tetragonal MgGa5Pd5IO22 [P42nm] by ML-HSE → predicted band gap 1.4 eV